These calculated values have been blurred a little, so none is exact.

If you need the conduction band offset E_c(In0.3125Al0.4375Ga0.25N) − E_c(GaN) for GaN/In0.3125Al0.4375Ga0.25N on ZnO(0001), approximate HSE06 + SOC gives -0.10 eV.
Approximate HSE06 + SOC conduction band offset E_c(GaAs0.8125P0.1875) − E_c(GaAs) for GaAs/GaAs0.8125P0.1875 (substrate: GaAs(110)): -0.14 eV.
Evaluating the conduction band offset E_c(In0.3125Al0.6875As) − E_c(GaAs0.8125Sb0.1875) for GaAs0.8125Sb0.1875/In0.3125Al0.6875As on GaAs(001) with approximate HSE06 + SOC gives about 0.12 eV.
Density functional theory with approximate HSE06 + SOC puts the conduction band offset E_c(ZnS0.8125Se0.1875) − E_c(Al0.8125Ga0.1875P) for Al0.8125Ga0.1875P/ZnS0.8125Se0.1875 on ZnS0.8125Se0.1875(110) (remark: this method failed a lab check: barrier for electrons) at 0.2 eV.
